ML estimates for materials that may not exist (not simulated directly):

Q: What does ML-DD-RSH-CAM give for a nitrogen vacancy in monoclinic Sr2TaN3 in #12 (remark: further charges may be stable)?
A: The transition level above valence band (+1/0) is 2.3 eV.

Task: estimate the ML-HSE06 + spin-orbit coupling result for Si0.21875Ge0.75S0.03125/GaAs on Si(001) (remark: this method failed a lab check).
Answer: hole barrier from the first layer into the second 0.3 eV

Task: estimate the ML-r2SCAN meta-GGA result for monoclinic Ba2LaIrO6 in #12.
Answer: hole mass 4 m_e

Task: estimate the ML-r2SCAN meta-GGA result for MnEu4(CN2)3I3 in P63/mmc.
Answer: mean electron effective mass 1.5 electron masses

Task: estimate the ML-r2SCAN meta-GGA result for AgRhF4 in P21/c.
Answer: hole mass 4 m_e

Task: estimate the ML-HSE06 hybrid DFT result for monoclinic Li2Cu2ThS4 in #12.
Answer: predicted band gap 2.0 eV

Task: estimate the ML-HSE06 hybrid DFT result for triclinic Fe6MoO12 in #1.
Answer: predicted band gap 2.9 eV

Task: estimate the ML-r²SCAN+D4 result for the (11-23) surface of ZnPt in R-3m.
Answer: work function 4.8 eV

Q: What does ML-r2SCAN meta-GGA give for orthorhombic MgGa6Fe3AgPt in #38?
A: The bulk modulus is 106 GPa.

Q: What does ML-r²SCAN+rVV10 with HSE06 band edges give for a Fddd BaAu2P4 (011)/I41/amd ScPO4 (100) heterostructure?
A: The valence offset (film less substrate) is 4.1 eV.

Task: estimate the ML-r²SCAN+rVV10 result for orthorhombic CsTlBr4 in #19.
Answer: hole mass 4 m_e

Q: What does ML-r²SCAN+rVV10 give for a Cu (001) coating on SnO2-terminated BaSnO3 (001) (remark: this method failed a lab check)?
A: The work of separation is 1.7 J/m².

Task: estimate the ML-r2SCAN meta-GGA result for a tetragonal BaHgPF(102) slab in #129.
Answer: ionization potential 3.6 eV

Q: What does an ML model of a dielectric-dependent hybrid + spin-orbit coupling give for LaInO3/PbSnO3 on LaInO3(001) (remark: this method failed a lab check)?
A: The hole barrier from the first layer into the second is -0.4 eV.

Task: estimate the ML-r²SCAN with HSE06's shift result for amorphous Hf0.64Ta0.25La0.11O2.07 (remark: a learned potential made the glass; this method failed a lab check).
Answer: predicted Tauc gap 5.0 eV

Task: estimate the ML-HSE06 hybrid DFT result for the (102) surface of MgCdZn2Te4 in I-42m (from the bulk band edges).
Answer: ionization potential 5.8 eV

Task: estimate the ML-r2SCAN meta-GGA result for amorphous W0.44Co0.31Y0.25 (remark: a learned potential made the glass).
Answer: density 11.3 g/cm³

Q: What does ML-r2SCAN meta-GGA give for an orthorhombic Ge5Pt(100) slab in #65?
A: The work function is 4.7 eV.

Q: What does ML-r²SCAN+rVV10 with HSE06 band edges give for a Pbam PbZrO3 (001)/I-4 Cu2ZnSnS4 (001) heterostructure, fit 2?
A: The valence offset (film less substrate) is -1.1 eV.

Q: What does ML-r2SCAN meta-GGA give for triclinic La4AlInN6 in #1?
A: The electronic permittivity is 7.5.

Q: What does ML-r2SCAN meta-GGA give for tetragonal ZnGa2SiN4 in #121?
A: The electronic permittivity by r2SCAN is 5.1.

Task: estimate the ML-r2SCAN meta-GGA result for a tetragonal CrTa2O7(101) slab in #119.
Answer: surface energy 0.9 J/m²

Q: What does ML-r²SCAN+rVV10 give for a film of Pm-3m YMg (100) on Fm-3m ScAs (100) (remark: this method failed a lab check)?
A: The work of separation is 1.8 J/m².

Q: What does ML-r²SCANh give for K7NaSb8O16F16 in P1 (remark: without LO-TO splitting)?
A: The highest zone-center phonon frequency is 842 cm⁻¹.